Calculated results with some random noise added

| formula | symmetry | case | theory | remark | result |
|---|---|---|---|---|---|
| β-Ga2O3 | C2/m | Zn on the Ga sublattice as a nearest neighbour of one Zn atom in place of a host Ga atom | approximate HSE06 | - | E_B (neutral) 0.42 eV |
| Hf0.5Zr0.5O2 in hafnia's polar orthorhombic form, with Hf and Zr in alternate (001) planes | - | vacancy left by a missing Hf atom and H at an interstitial site on neighbouring sites | approximate HSE06 | the host may rearrange around v_Hf–H_i(+1); v_Hf(0) can rearrange into a lower defect; the host may rearrange around v_Hf(0); v_Hf can rearrange into a lower defect | fixed-charge binding energy for v_Hf(0) + H_i(+1) → v_Hf–H_i(+1) 1.25 eV |